Compound, Method, Remark, Effective work function (EWF) [eV]
Mo3Sn/a-Al2O3, ML-DFT-r2SCAN, a learned potential made the glass; this method failed a lab check, 4.22
Cr3La/a-SiO2, ML-DFT-r2SCAN, a learned potential made the glass; this method failed a lab check, 3.16